Estimates for ideal, clean interfaces

Formula	Method	Remark	W_sep [J/m²]
orthorhombic RuB2 (110) with a cubic SrMg (100) overlayer	surrogate r²SCAN+rVV10	-	2.52
Y (0001) deposited on polar orthorhombic hafnia-structured ZrO2 (210)	surrogate r²SCAN+rVV10	this method failed a lab check: a work of adhesion's change between two substrates	2.29
cubic BaNbO3 (100) with an orthorhombic SrSn (111) overlayer	surrogate r²SCAN+rVV10	-	1.27
cubic CaSe (100) with a hexagonal MoSe2 (0001) overlayer	surrogate r²SCAN+rVV10	-	0.34
rhombohedral RbTmS2 (10-14) with a cubic Ti3InN (110) overlayer	surrogate r²SCAN+rVV10	this method failed a lab check: work of separation	1.92
orthorhombic BaPd (010) with a monoclinic TaSe3 (001) overlayer	surrogate r²SCAN+rVV10	-	1.28
orthorhombic NbB (010) with a trigonal IrGe4 (0001) overlayer	surrogate r²SCAN+rVV10	-	4.06
orthorhombic SrSi6N8 (100) with a tetragonal Ta2Ni (101) overlayer	surrogate r²SCAN+rVV10	this method failed a lab check: work of separation	3.31
cubic KZnF3 (110) with a trigonal BaZnO2 (01-12) overlayer	surrogate r²SCAN+rVV10	-	1.2
rhombohedral SrCN2 (11-20) with a hexagonal Zr2InN (0001) overlayer	surrogate r²SCAN+rVV10	this method failed a lab check: work of separation	1.12
I4/mcm Mo2B(211) on Im-3 IrP3(100)	surrogate r²SCAN+rVV10	this method failed a lab check: work of separation	3.4
Pm-3m ZrRh3(110) on Pnma SrTa2O6(100)	surrogate r²SCAN+rVV10	this method failed a lab check: work of separation	1.98
orthorhombic Co2Si (001) with a cubic Fe (110) overlayer	surrogate r²SCAN+rVV10	-	4.24
P6/mmm LaZn5(0001) on P-6m2 NbN(10-10)	surrogate r²SCAN+rVV10	-	2.07
cubic ZrRh3 (110) with a cubic Cr3Si (110) overlayer	surrogate r²SCAN+rVV10	-	5.57
orthorhombic MgGeN2 (100) with a monoclinic TaAs2 (20-1) overlayer	surrogate r²SCAN+rVV10	this method failed a lab check: work of separation	1.47